compound  space group  case  theory  remark  result
ErP2Pt2  #129  (103) slab  ML-r²SCAN  -  work function 4.41 eV
Ca2IrPtSn4  #38  -  ML-r²SCAN  -  bulk modulus 77 GPa
O12Rb2RuW3  #159  -  ML-r²SCAN  without LO-TO splitting  highest zone-center phonon frequency 972 cm-1
CaYAgTe3  P21/m  Ca on Y's site, in the growth that favours it most  ML-r2SCAN+rVV10 with HSE06 band edges  further charges may be stable  formation energy with Fermi level in mid gap 0.14 eV
F6H24Mo20O2Rb6Si  #2  -  ML-r2SCAN+rVV10  -  formation energy -0.65 eV/atom
Al12Ca5O40Sr5Y8  #10  -  ML-r²SCAN  -  static dielectric constant 16.8
CsKV6O16  P21/m  -  ML-r²SCAN  -  electronic permittivity 4.28
GeSe6Si4  #216  (100) slab, from the bulk band edges  ML-r²SCAN  -  ionization energy 5.67 eV
Fe2V2O7  C2/c  (010) surface  ML-r²SCAN  -  surface energy 0.59 J/m2
Au2CoCuK8  #10  (010) slab  ML-r²SCAN  -  surface energy 0.16 J/m2
a-La–Mg–Si–O (25.8 at.% La, 14 at.% Mg, 2.5 at.% Si and 57.7 at.% O)  -  -  ML-r2SCAN with HSE06's shift  a learned potential made the glass; this method failed a lab check  predicted Tauc gap 5.08 eV
O12Rb2U3W  #12  -  ML-HSE  -  electronic permittivity 3.91
Zn3Sb2 (trizinc diantimonide)  #142  (101) slab  ML-r²SCAN  -  ionization energy 4.48 eV
Ag3Lu2  #67  -  ML-r²SCAN  -  bulk modulus 82 GPa
Au2Na4O  #139  (112) slab  ML-RPBE  -  adsorption energy of H by RPBE -0.31 eV
Mg2In2Te2S3  P-3m1  -  ML-HSE  -  formation energy -0.93 eV/atom